Surrogate-model predictions

4H-SiC, Au on C's site next to Ca on C's site by estimated HSE06 => energy released by the reaction Au_C(-1) + Ca_C(-2) → Au_C–Ca_C(-3) 0.46 eV
monoclinic HfO2, complex of interstitial hydrogen and an extra, interstitial hafnium atom by ML-HSE06 => binding energy of the +3 complex 0.97 eV
α-Al2O3, complex of lutetium on the aluminum site and a tungsten atom occupying an aluminum site by estimated HSE06 => binding energy (attraction positive) for Lu_Al(0) + W_Al(+3) → Lu_Al–W_Al(+3) 0.11 eV
monoclinic ZrO2 (P21/c), extra F atom between lattice sites and Ni at an interstitial site on neighbouring sites by ML-estimated HSE06 => binding energy (attraction positive) for F_i(-1) + Ni_i(+1) → F_i–Ni_i(0) 0.54 eV